# Neural-network predictions (not first-principles results)

formula  space group  functional  stiffness matrix element C13 [GPa]
tetragonal BaIrZnIn2  P4/mmm, no. 123  ML-r²SCAN  21
tetragonal La2AgSn4Ga3  P-4m2, no. 115  ML-r²SCAN  49
hexagonal Sr8Pd3C4N4  P6_3/mmc, no. 194  ML-r²SCAN  33
orthorhombic AgMnIrS4  Imma, no. 74  ML-r²SCAN  76
monoclinic ScTa(AsO4)2(SO4)  Cc, no. 9  ML-r²SCAN  43
tetragonal SrMg9Zn2  I4_1/amd, no. 141  ML-r²SCAN  19
orthorhombic La2Ni4SiAs3  Pnma, no. 62  ML-r²SCAN  90
tetragonal La5Ir4Sn10  P4/mbm, no. 127  ML-r²SCAN  62
YPd5P  P4/mmm  ML-r²SCAN  116
rhombohedral TiW4  R-3m, no. 166  ML-r²SCAN  193
monoclinic Mg4Ag3Ga2  C2/m, no. 12  ML-r²SCAN  41
hexagonal Eu6Y9Bi2Pd  P6mm, no. 183  ML-r2SCAN+rVV10  22
Rb2VO2(AsO4)  P-1  ML-r²SCAN  18
CePdIn4  Imma  ML-r²SCAN  50
orthorhombic Th4As3Se  Pmmm, no. 47  ML-r²SCAN  73
tetragonal BaAg2As2  I4/mmm, no. 139  ML-r²SCAN  50